# Approximate values from a learned model (not first-principles results)

Formula & Space group & Method & Vibrational Helmholtz energy A$_{vib}$ at 1000 K [meV per atom] \\
\hline
hexagonal Al2 Rh3 Y1 & P6/mmm, hexagonal & ML-r²SCAN & -373 \\
tetragonal Hf1 P1 Pt3 & P4/nmm, tetragonal & ML-r²SCAN & -454 \\